Surrogate-model predictions

tetragonal Ba2CaWO6(110) grown on cubic CsCl(100) was studied in ML-r2SCAN+rVV10, where its interface separation energy equals 0.49 J/m2.

Within ML-r2SCAN+rVV10, B32 LiGa(110) grown on orthorhombic perovskite BaPbO3(121) (remark: this method failed a lab check: work of separation) is found to have an interface separation energy of 3.43 J/m2.